These notes report only estimates from a machine-learned model of what the named methods would give, not calculations or measurements. Some random noise has been added.

The ML-predicted r2SCAN+rVV10 relaxed work of separation (cost per unit area of detaching the film, with the impurity on the more favourable face) for Au(111) on monoclinic tungsten trioxide-type WO3(001) with 2.8e14 H atoms per square centimetre where the two meet (remark: this method failed a lab check: a work of adhesion's change between two substrates) is about 0.5 J/m2.
For the work of separation (relaxed separated slabs minus the joined interface, per unit area, with the impurity on its preferred side) for an interface holding 8.6e14 O atoms per square centimetre between TiN(001) and ZrO2(210) (polar orthorhombic hafnia structure) (remark: not checked against measurements), the ML-predicted r2SCAN value is 1.0 J/m².
The short answer is that the ML-predicted r2SCAN+rVV10 work of separation after relaxation for K(110) deposited over O at 7.2 atoms per nm² on Hf-ended aluminium diboride-type HfB2(0001) (remark: this method has passed no lab check, and failed one on pairs that react) is 1.0 J/m².
In ML-predicted r2SCAN+rVV10, the relaxed adhesion energy (work per area to split the interface, minimized over which surface keeps the impurity) associated with a layer of Cu(111) on a substrate of Sc-ended ScB2(0001) (aluminium diboride structure) with 2.6 atoms/nm² of N sandwiched between them (remark: this method has passed no lab check, and failed one on pairs that react) is 3.0 J/m².
The entry for In(101) deposited over B impurities at 1.0e15 cm⁻² on rutile-type MgF2(110) (remark: not checked against measurements) records the ML-predicted r2SCAN work of separation as 0.40 J/m2.
For Bi(0001)/B-ended CuAl2-type W2B(001) with B at an areal density of 2.4 nm^-2 between film and substrate (remark: not checked against measurements), the relaxed separation work (lower of the values for leaving the impurity on the film or on the substrate) at the ML-predicted r2SCAN level of theory is 0.8 J/m².
With the ML-predicted r2SCAN functional, the film-substrate work of separation (including relaxation, with the impurity remaining on the surface where it is more stable) for a layer of Rh(111) on a substrate of CaCO3(10-14) (calcite structure) with 6.2 Si atoms per square nanometre sandwiched between them (remark: not checked against measurements) works out to 0.0 J/m².
Applied to Au(111) on CoSi(110) (FeSi structure) with a sheet density of 2.5e14 N atoms per cm² between them (remark: not checked against measurements), ML-predicted r2SCAN gives the work of separation as 1.6 J/m2.
The ML-predicted r2SCAN+rVV10 result for the relaxed interfacial work of separation of MgO(110) (rock salt structure) covered first with O at 10.7 atoms per nm² and then with K(110) (remark: this method failed a lab check: a work of adhesion's change between two substrates) is 0.48 J/m2.
Here the relaxed adhesion energy (work per area to split the interface, minimized over which surface keeps the impurity) for ThO2(111) (fluorite structure) coated with Co(0001), with F at an areal density of 10.6 nm^-2 at the boundary (remark: this method failed a lab check: a work of adhesion's change between two substrates) is given by ML-predicted r2SCAN+rVV10 as 1.0 J/m².
Property: relaxed adhesion energy (work per area to split the interface, minimized over which surface keeps the impurity); system: the Ru(0001)-on-rock salt-type MgO(001) interface carrying a sheet density of 8.0e14 B atoms per cm² (remark: this method failed a lab check: a work of adhesion's change between two substrates); ML-predicted r2SCAN+rVV10 value: 1.9 J/m².
The relaxed interfacial work of separation obtained with ML-predicted r2SCAN for the NiAl(110)/LaScO3(100) (orthorhombic perovskite structure) interface with H at an areal density of 9.8 nm^-2 (remark: not checked against measurements) is 1.0 J/m2.
Density functional theory with ML-predicted r2SCAN puts the work of adhesion (energy per area to part the interface into relaxed surfaces, leaving the impurity where the energy is lower) for N-ended ε-Fe2N-type Ta2N(-12-11) covered first with 1.27 ML of H and then with In(101) (remark: not checked against measurements) at about 0.2 J/m2.
The ML-predicted r2SCAN interfacial work of separation (both surfaces relaxed, impurity retained by the one that binds it more strongly) for the In(101)/Nb-ended Nb2AlC(0001) (211 MAX structure) interface after the addition of a sheet density of 1.3e15 Cr atoms per cm² (remark: not checked against measurements) is about 2.7 J/m².
For Al(111) deposited over 4.3e14 Si atoms per square centimetre on SrF2(110) (fluorite structure) (remark: not checked against measurements), the ML-predicted r2SCAN relaxed work of separation (cost per unit area of detaching the film, with the impurity on the more favourable face) is 0.2 J/m2.
As for Au(111) in contact with Mo-ended Mo2B(001) (CuAl2 structure) across an interface containing 0.94 ML of O (remark: this method has passed no lab check, and failed one on pairs that react), the relaxed separation work (lower of the values for leaving the impurity on the film or on the substrate) with ML-predicted r2SCAN+rVV10 comes out at 0.4 J/m2.
